{"compound": "interface between crystalline V₃AlN₄ and a-ZrO₂", "method": "ML-r2SCAN", "remark": "a learned potential made the glass", "unrelaxed work of adhesion [J/m²]": 2.12}
{"compound": "MnNi₄Sb", "space_group": "C2/m", "system": "(100)-oriented surface", "method": "ML-r2SCAN", "electron work function [eV]": 4.42}
{"compound": "interface between crystalline Ir₃W and a-ZrO₂", "method": "ML-r2SCAN", "remark": "a learned potential made the glass", "unrelaxed work of adhesion [J/m²]": 2.48}
{"compound": "Ba2MnTeO6", "space_group": "C2/m", "method": "ML-r2SCAN+U", "electron effective mass [m_0]": 0.46}
{"compound": "AgBiBr₂S", "space_group": "Cmcm", "system": "carriers: both", "method": "ML-HSE06 with spin-orbit coupling where it matters, averaged at 300 K", "HSE06 mean hole effective mass mh* [m_0]": 0.79}
{"compound": "BLaO₄Sr", "space_group": "Pnma", "method": "ML-r2SCAN", "remark": "without LO-TO splitting", "highest Γ-point phonon frequency [1/cm]": 1314}
{"compound": "P₂Pd", "space_group": "C2/c", "system": "Si_P defect", "method": "ML-r2SCAN with HSE06 band edges", "remark": "further charges may be stable", "ε(0/1+) − Ev [eV]": 0.11}
{"compound": "S₂SeSn₃Th₃", "space_group": "P2/m", "system": "(001)-oriented surface", "method": "ML-r2SCAN", "surface energy per unit area [J/m²]": 0.60}
{"compound": "Ca₂LaSe₈Y₃", "space_group": "P2/m", "system": "at a temperature of 300 K", "method": "ML-r2SCAN+rVV10", "isotopically pure lattice thermal conductivity [W m⁻¹ K⁻¹]": 3.7}
{"compound": "As₄Hf₃O₁₈Pb", "space_group": "Cm", "system": "V_O⁰ defect, oxygen-rich environment", "method": "ML-r2SCAN", "defect formation energy [eV]": 1.35}
{"compound": "Sc3TiC3Si2", "space_group": "R-3m", "system": "neutral Sc vacancy, Sc-rich", "method": "ML-r2SCAN", "defect formation energy [eV]": 4.96}
{"compound": "amorphous SiO2/HfO2 with an oxide layer of 50% Ba and 50% Sc, at 3.6×10¹⁴ cations/cm²", "method": "ML-r2SCAN", "remark": "a learned potential made the glass; this method failed a lab check; the HfO2 is largely crystalline", "Vth change [V]": -0.869}
{"compound": "AlN(000-1) contacted by ScCu", "method": "ML-r2SCAN with HSE06 band edges", "remark": "this method failed a lab check", "Schottky barrier to the conduction band [eV]": 1.48}
{"compound": "LuNbO₃", "space_group": "R-3", "method": "ML-r2SCAN+rVV10", "remark": "without LO-TO splitting", "highest Γ-point phonon frequency [1/cm]": 668}
{"compound": "C₃Re₃Ti₂", "space_group": "P6₃/mmc", "method": "ML-r2SCAN", "elastic shear modulus [GPa]": 205}
{"compound": "As₄Be₂Te₃Y₆", "space_group": "R-3m", "system": "(01-12)-oriented surface", "method": "ML-r2SCAN+rVV10", "electron work function [eV]": 3.57}
{"compound": "interface between FeW and a-HfSiO₄", "method": "ML-r2SCAN", "remark": "a learned potential made the glass; this method failed a lab check", "effective metal work function [eV]": 4.35}
{"compound": "interface between Hf₃Tl and a-Al₂O₃", "method": "ML-r2SCAN", "remark": "a learned potential made the glass", "unrelaxed work of adhesion [J/m²]": 1.95}
{"compound": "CoInMn₂N", "space_group": "P4/mmm", "method": "ML-r2SCAN", "unscreened plasma frequency [eV]": 3.13}
{"compound": "B₆CuSi", "space_group": "Cmce", "system": "Ni_Cu defect", "method": "an ML model of the study of a defect (r2SCAN, against HSE06's band edges)", "remark": "further charges may be stable", "defect formation energy at mid-gap under the most favorable growth conditions [eV]": 0.84}
{"compound": "Rb2GeTe5", "space_group": "I4/mcm", "method": "ML-r2SCAN", "low-frequency dielectric constant": 17.6}
{"compound": "CsIn₅Ni₃", "space_group": "P6/mmm", "method": "ML-HSE06", "estimated Eg [eV]": 0.00}
{"compound": "CoMoC2O4N2H8", "space_group": "P21/c", "method": "ML-r2SCAN+rVV10", "formation energy [eV atom⁻¹]": -0.75}
{"compound": "La16PtSb15Se48", "space_group": "P-1", "method": "ML-r2SCAN", "formation energy [eV atom⁻¹]": -1.27}
{"compound": "Ca₂Sb₂Sr", "space_group": "P-3m1", "method": "ML-r2SCAN", "clamped-ion dielectric permittivity ε(∞)": 6.96}
{"compound": "Co₇Dy₂Mn₃", "space_group": "R3m", "method": "ML-r2SCAN", "formation energy [eV atom⁻¹]": -0.12}
{"compound": "a-Hf₀.₆₃Mg₀.₃₆La₀.₀₁Ox", "method": "ML-r2SCAN", "remark": "a learned potential made the glass", "εs": 16.9}
{"compound": "a-V₀.₉Hf₀.₁O₂.₄₅/GaAs interface", "method": "ML-r2SCAN with hybrid band edges", "remark": "a learned potential made the glass; this method failed a lab check", "electron tunneling barrier [eV]": 0.53}
{"compound": "F₈Na₂Pb", "space_group": "P2₁/c", "method": "ML-r2SCAN and r2SCAN+rVV10", "low-frequency dielectric constant": 5.75}
{"compound": "AuBi₃Li₂Pt₂Zr₃", "space_group": "I-4m2", "method": "ML-HSEsol", "low-frequency dielectric constant": 23.5}
{"compound": "BrGe₂ISi₂", "space_group": "P2/m", "method": "ML-r2SCAN", "estimated Eg [eV]": 0.84}
{"compound": "ZnO2", "space_group": "P21/m", "method": "ML-r2SCAN+U+rVV10", "elastic shear modulus [GPa]": 55}